{"formula": "La24Ga7BO48", "sg": "No. 8", "xc": "ML-r2SCANh", "predicted bandgap [eV]": 4.97}
{"formula": "Dy4TlIn3Si3Se11", "sg": "P-1", "xc": "ML-r2SCAN+rVV10", "remark": "4f levels left out", "predicted bandgap [eV]": 1.37}
{"formula": "Ba2PtAgIn4", "sg": "No. 38", "xc": "ML-DFT-r2SCAN", "predicted bandgap [eV]": 0.00}
{"formula": "ThLa2Ga", "sg": "No. 225", "xc": "ML-DFT-r2SCAN", "predicted bandgap [eV]": 0.00}